Estimates for ideal, clean interfaces

At the estimated r²SCAN+rVV10 level, P63/mmc NiSb(10-11) on Fm-3m LaSe(100) shows a separation work of 1.9 J m⁻².

According to estimated r²SCAN+rVV10, Bi₂Se₃(0001) grown on Cu₂CdGeTe₄(110) has a separation work of 0.3 J m⁻².

At the estimated r²SCAN+rVV10 level, KHgF₃(100) grown on Na₂PtO₂(010) shows a separation work of 1.9 J m⁻².

At the estimated r²SCAN+rVV10 level, PdCu₃(110) grown on HoTl(111) shows a separation work of 3.1 J m⁻².

At the estimated r²SCAN+rVV10 level, Pm-3m TmAu(110) on P21/m ZrTe3(10-1) shows a separation work of 1.7 J m⁻².

At the estimated r²SCAN+rVV10 level, P63/mmc Ti2GaN(0001) on Pm-3n Nb3Sn(110) shows a separation work of 4.1 J m⁻².

At the estimated r²SCAN+rVV10 level, P-3m1 Co2AlSi2(0001) on Fm-3m Cu(110) shows a separation work of 3 J m⁻².

According to estimated r²SCAN+rVV10, P-3m1 ZrS2(0001) on P21/c PrCuS2(001) has a separation work of 0.4 J m⁻².

According to estimated r²SCAN+rVV10, P63/mmc Be(10-11) on P-3m1 Mg3Sb2(10-11) (remark: this method failed a lab check: work of separation) has a separation work of 1 J m⁻².

According to estimated r²SCAN+rVV10, Fm-3m HfC(100) on Fm-3m Na2O(110) (remark: this method failed a lab check: work of separation) has a separation work of 1.2 J m⁻².

At the estimated r²SCAN+rVV10 level, AuZn(100) grown on CuGaSe₂(110) (remark: this method failed a lab check: work of separation) shows a separation work of 1.2 J m⁻².

According to estimated r²SCAN+rVV10, ScNiBi(100) grown on Cu₂HgSiTe₄(001) has a separation work of 1.9 J m⁻².